Surrogate-model predictions

At the ML-predicted HSE06 level, the nearest-neighbour configuration of Sb substituting for C and the As-on-Si substitution in 3C-SiC shows a reaction energy gain for As_Si(+1) + Sb_C(+1) + 2 e⁻ → As_Si–Sb_C(0) of -0.37 eV.